According to ML-r2SCAN+U+rVV10, monoclinic cesium strontium manganese bromide Cs$_2$SrMnBr$_6$ (No. 5) has a formation energy from the elements of -1.94 eV atom⁻¹. According to ML-r2SCAN meta-GGA, amorphous SiO$_2$/HfO$_2$ with a mixed-oxide dipole layer (50% Dy, 50% Ce) (remark: a learned potential made the glass; this method failed a lab check; the HfO2 is largely crystalline) has a ΔV$_{th}$ of -0.445 V. According to ML-r2SCAN, averaged at 300 K, over all directions, Li3TiSi2N5 (P-1) has a direction-averaged hole mass of 1.54 m_0. According to ML-r2SCAN with HSE06 band edges, Ga$_2$AsSb (110) covered by WP$_2$ (remark: this method failed a lab check) has an n-type barrier height of 0.11 eV.